# Neural-network predictions for real and hypothetical materials (not calculations)

When Tl(0001) on Y2SiO5(001) (X2 oxyorthosilicate structure) is calculated with ML-r2SCAN+rVV10 (remark: this method failed a lab check), the interface separation energy is 0.6 J m⁻².

When amorphous Si0.82Sr0.18O0.29N1.02 is calculated with ML-r2SCAN with HSE06's shift (remark: a learned potential made the glass; this method failed a lab check), the predicted Tauc gap is 4.5 eV.